Estimates for ideal, clean interfaces

- titanium disilicide (010) (Fddd) on top of iron palladium (101): ML-predicted r2SCAN+rVV10 work of separation 3.3 J/m²
- TiGa3(001) on top of TiRe(111): ML-predicted r2SCAN+rVV10 work of separation 4.5 J/m²
- R-3c CaCO3(10-11) on R-3 CaSnF6(01-12): ML-predicted r2SCAN+rVV10 work of separation 0.8 J/m²
- lithium phosphide (0001) on top of sodium selenide (111): ML-predicted r2SCAN+rVV10 work of separation 0.5 J/m²